ML-r2SCAN+rVV10 gives potassium scandium zinc sulfide (K3ScZn3S6) (space group P1, triclinic) a mean lattice thermal conductivity with one isotope of each element at 300 K by the Boltzmann equation in r2SCAN of 0.97 W/(m K).
ML-DFT-r2SCAN predicts that CsSrIr4Si4 (space group P6mm) has a predicted band gap of 0.00 eV.
ML-DFT-r2SCAN gives the rhodium germanide–diamond(001) interface an interface energy of 4.25 J/m².
ML-DFT-r2SCAN predicts that C12H16Cl5N2Sb (space group P-1, triclinic) has an electronic permittivity by r2SCAN of 3.15.
ML-RPBE predicts that the (001) surface of V2FeMo3Os2Pt (space group R-3m) has an adsorption energy of H by RPBE of -0.46 eV.
ML-r2SCAN+rVV10 gives amorphous SrBOxNy (Sr:B = 67:33, O:N = 88:12) (remark: a learned potential made the glass) a density of 4.06 g/cm³.
ML-DFT-r2SCAN gives the (1-13) face of Ca1 Ge1 Ir1 Lu3 O7 Se3 (space group P1, triclinic) a surface energy of 0.85 J/m².
ML-DFT-r2SCAN gives dilute-limit Al incorporation in bcc chromium metal a heat of solution from its element of -0.40 eV.
ML-HSE06 + SOC gives the Al0.5625Ga0.4375P0.6875Sb0.3125/Al0.4375Ga0.5625As0.625P0.375 heterojunction grown on Ge(110) (remark: this method failed a lab check) a hole barrier from the first layer into the second of 0.32 eV.
ML-DFT-r2SCAN gives Mg6Al3Cr10Ir3 (space group Pm) a plasma frequency of 1.70 eV.
ML-r2SCAN+D3 gives amorphous Ga0.09Te0.17Se0.74 (remark: a learned potential made the glass) a formation energy of -0.06 eV/atom.
ML-DFT-r2SCAN predicts that CaScAuGa (space group F-43m) has a plasma frequency of 5.31 eV.
ML-DFT-r2SCAN gives a-HfO2 with a Sb3Ta overlayer, interfacial oxygen 4.5 nm⁻² (remark: a learned potential made the glass; this method failed a lab check) an effective work function of 4.77 eV.
ML-DFT-r2SCAN predicts that a-SiO2 with an Al3Cd overlayer (remark: a learned potential made the glass) has a unrelaxed work of separation of 0.56 J/m².
ML-r2SCAN on a learned potential's paths predicts that Zn migration by the vacancy mechanism in Zn2CdSnSe4 (space group I-42m) (charge: 1, path: the easiest) has a migration barrier of 1.09 eV.
ML-DFT-r2SCAN predicts that the (0001) face of intermetallic La2Co (space group R-3m, rhombohedral) has an adsorption energy of F by r2SCAN of -2.86 eV.